Compound & Space group & Method & Remark & Result \\
\hline
interface of Sn$_{0.03125}$Ge$_{0.96875}$ with MgS$_{0.875}$Se$_{0.125}$, (110) orientation, at the in-plane lattice constant of Ge & - & ML-HSE06 + spin-orbit coupling & this method failed a lab check & electron barrier from the first layer into the second 0.53 eV \\
Pnma PtSi(100) on Pnna BiNbO4(010) & - & ML-r2SCAN+rVV10 & this method failed a lab check & work of separation 1.42 J/m² \\
RbVN$_2$O$_8$ & R$\bar{3}$ & ML-r2SCAN+U & without LO-TO splitting & highest zone-center phonon 1402 cm⁻¹ \\
AgAlO$_2$(10$\bar{1}$0) (P6$_3$/mmc)/RbLaO$_2$(10$\bar{1}$4) (R$\bar{3}$m) interface & - & ML-r2SCAN+rVV10 with HSE06 band edges & - & valence offset (film less substrate) -1.06 eV \\